Estimates, from a fitted model

Columns: ML-estimated elastic constant C44 [GPa]; ML-estimated melting point [kelvin]; ML-estimated modulus of rigidity [gigapascals]; ML-estimated bulk modulus [GPa]; ML-estimated Debye temperature Θ_D [K]
Zn2In: 19 575 19.6 63 218
BeHgF3: 11 683 17.0 38.9 227
EuTi0.8Nb0.2O3: 100 2068 91 173 506
Co3N: 80 1312 78 207 429
CsBaF3: 14 1282 16.1 36.6 220
H2Pb3CoN6O23: 14 544 11.1 25.9 222
Zn2MnO4: 75 1551 61 172 481
Fe2Ni3C3O12: 54 1338 64 134 559
Sm0.92Nd0.08: 22 1285 19.4 36.5 162
Ge0.3Sn0.7: 32 608 26.1 53 236
SmO6: 15 699 15.4 32.9 267
K2Se0.25S0.75Br6: 8 691 6.4 14.6 137
Ag3KF4: 11 762 11.5 50 195
CuCr1.82Fe0.18O4: 80 1809 68 165 527
Mg2Si0.75Ge0.25: 47 1343 47.7 55 546
Se5Si3 [I4/mcm]: 7.3 828 9.3 16.3 171
Al2NiZr3C: 90 1926 90 149 433
CNi2PrSi2: 80 1712 80 144 442
CoBr [F-43m]: 10 901 11.2 24.1 167
Se0.93N0.07 [Fm-3m]: 11 441 8.7 15.9 147
Mn3.68Sn0.32: 90 1467 64 105 390
Al0.93Sc0.07N: 110 2434 111 196 896
Gd3Ga4Co29B10 [P4/nmm]: 100 1621 92 200 451
MgSc6Se10: 34 1749 29.3 65 283